{"formula": "cubic potassium(100) contact to cubic gallium antimonide (100)", "xc": "ML-r²SCAN+rVV10 with HSE06 band edges", "remark": "this method failed a lab check", "n-type Schottky barrier [eV]": 0.36}
{"formula": "cubic Co2MnGa(100) contact to hexagonal tungsten disulfide (0001)", "xc": "ML-r²SCAN+rVV10 with HSE06 band edges", "remark": "this method failed a lab check", "n-type Schottky barrier [eV]": 0.65}
{"formula": "cubic Ti3AlN(100) contact to tetragonal Cu2CdSiTe4(001)", "xc": "ML-r²SCAN+rVV10 with HSE06 band edges", "remark": "this method failed a lab check", "n-type Schottky barrier [eV]": 0.60}
{"formula": "tetragonal VNi3(001) contact to rhombohedral barium orthovanadate (0001)", "xc": "ML-r²SCAN+rVV10 with HSE06 band edges", "remark": "this method failed a lab check", "n-type Schottky barrier [eV]": 0.40}
{"formula": "tetragonal Hf2Ge(112) contact to orthorhombic Cs2P3(001)", "xc": "ML-r²SCAN+rVV10 with HSE06 band edges", "remark": "this method failed a lab check", "n-type Schottky barrier [eV]": 1.03}
{"formula": "tetragonal ruthenium dioxide (100) contact to tetragonal tin(IV) fluoride (001)", "xc": "ML-r²SCAN+rVV10 with HSE06 band edges", "remark": "this method failed a lab check", "n-type Schottky barrier [eV]": 0.48}
{"formula": "tetragonal zirconium trialuminide (101) contact to orthorhombic Cu2CdSiSe4(110)", "xc": "ML-r²SCAN+rVV10 with HSE06 band edges", "remark": "this method failed a lab check", "n-type Schottky barrier [eV]": 0.44}
{"formula": "Pnma NiSi(011) on Aem2 Bi2TeO5(100)", "xc": "ML-r²SCAN+rVV10 with HSE06 band edges", "remark": "this method failed a lab check", "n-type Schottky barrier [eV]": 0.49}
{"formula": "orthorhombic IrGe(001) contact to tetragonal zirconium silicate (110)", "xc": "ML-r²SCAN+rVV10 with HSE06 band edges", "remark": "this method failed a lab check", "n-type Schottky barrier [eV]": 1.83}
{"formula": "cubic actinium(111) contact to cubic MgSe2(100)", "xc": "ML-r²SCAN+rVV10 with HSE06 band edges", "remark": "this method failed a lab check", "n-type Schottky barrier [eV]": 0.90}
{"formula": "Fm-3m Ag(100) on I41/a BaMoO4(001)", "xc": "ML-r²SCAN+rVV10 with HSE06 band edges", "remark": "this method failed a lab check", "n-type Schottky barrier [eV]": 1.07}
{"formula": "Pm-3m HoMg(111) on P-31m CdAs2O6(10-12)", "xc": "ML-r²SCAN+rVV10 with HSE06 band edges", "remark": "this method failed a lab check; 4f levels left out", "n-type Schottky barrier [eV]": -0.10}
{"formula": "hexagonal PtSb(10-10) contact to orthorhombic strontium metatantalate (001)", "xc": "ML-r²SCAN+rVV10 with HSE06 band edges", "remark": "this method failed a lab check", "n-type Schottky barrier [eV]": 1.17}
{"formula": "monoclinic tantalum diantimonide (10-1) contact to cubic rubidium hydride (110)", "xc": "ML-r²SCAN+rVV10 with HSE06 band edges", "remark": "this method failed a lab check", "n-type Schottky barrier [eV]": 2.25}
{"formula": "titanium disilicide (010) [Cmcm] contact to orthorhombic calcium stannate (010), fit 2", "xc": "ML-r²SCAN+rVV10 with HSE06 band edges", "remark": "this method failed a lab check", "n-type Schottky barrier [eV]": 0.55}
{"formula": "trigonal Ti3O(0001) contact to rhombohedral KNdTe2(0001)", "xc": "ML-r²SCAN+rVV10 with HSE06 band edges", "remark": "this method failed a lab check; 4f levels left out", "n-type Schottky barrier [eV]": 1.57}
{"formula": "cubic silver(111) contact to cubic lutetium stannate (110)", "xc": "ML-r²SCAN+rVV10 with HSE06 band edges", "remark": "this method failed a lab check", "n-type Schottky barrier [eV]": 1.56}
{"formula": "cubic tantalum carbide (100) contact to rhombohedral MgB9N(0001)", "xc": "ML-r²SCAN+rVV10 with HSE06 band edges", "remark": "this method failed a lab check", "n-type Schottky barrier [eV]": 1.09}
{"formula": "Fm-3m TiN(100) on P63/mmc MnTe(0001)", "xc": "ML-r²SCAN+rVV10 with HSE06 band edges", "remark": "this method failed a lab check", "n-type Schottky barrier [eV]": 0.28}
{"formula": "cubic aluminum(111) contact to cubic ceria(111)", "xc": "ML-r²SCAN+rVV10 with HSE06 band edges", "remark": "this method failed a lab check", "n-type Schottky barrier [eV]": 0.79}
{"formula": "Pnma PtSi(100) on Cmce KO(111)", "xc": "ML-r²SCAN+rVV10 with HSE06 band edges", "remark": "this method failed a lab check", "n-type Schottky barrier [eV]": 3.32}
{"formula": "cubic palladium(111) contact to tetragonal copper indium sulfide (101)", "xc": "ML-r²SCAN+rVV10 with HSE06 band edges", "remark": "this method failed a lab check", "n-type Schottky barrier [eV]": 0.37}
{"formula": "orthorhombic hafnium disilicide (010) contact to tetragonal AlInAs2(001) [zincblende (100)]", "xc": "ML-r²SCAN+rVV10 with HSE06 band edges", "remark": "this method failed a lab check", "n-type Schottky barrier [eV]": 0.57}
{"formula": "tetragonal titanium hydride (101) contact to tetragonal thallium tetrafluoroaluminate (001)", "xc": "ML-r²SCAN+rVV10 with HSE06 band edges", "remark": "this method failed a lab check", "n-type Schottky barrier [eV]": 1.86}